Surrogate-model predictions

| crystal | symmetry | system | functional | remark | result |
|---|---|---|---|---|---|
| β-Si3N4 | - | nearest-neighbor pair of an oxygen atom at an interstitial site and arsenic on the silicon site | ML-predicted HSE06 | - | energy released by the reaction As_Si(+1) + O_i(-1) → As_Si–O_i(0) 0.94 eV |
| bixbyite In2O3 | - | P at an O site paired with a vacant O site | ML-predicted HSE06 | shallow levels aren't counted | thermodynamic charge transition level (+3/+1) from the valence band 1.39 eV |
| C | Fd-3m | F_i defect paired with B at a site normally held by C at nearest-neighbour distance | estimated HSE06 | shallow levels aren't counted | thermodynamic charge transition level (-1/-2) from the valence band 1.68 eV |
| 2H-MoS2 | P63/mmc | Cl_S-Y_Mo pair | ML-estimated HSE06 | - | binding energy with the Fermi level at mid-gap 1.42 eV |
| cubic Y2O3 | - | complex of W substituting for Y and an extra, interstitial C atom | ML-predicted HSE06 | shallow levels aren't counted | energy of the +3/+2 transition above the valence band top 2.25 eV |
| 4H-SiC | - | Au_Si-Sc_C pair | ML-predicted HSE06 | - | binding energy of the -1 complex 2.43 eV |
| h-BN | P63/mmc | Be on B's site next to K on B's site | ML-HSE06 | shallow levels aren't counted | -1/-2 level, VBM-referenced 3.24 eV |
| AlAs | F-43m | C_As–V_As complex carrying total charge -2, zinc-blende | surrogate r2SCAN | - | activation energy for migration 2.61 eV |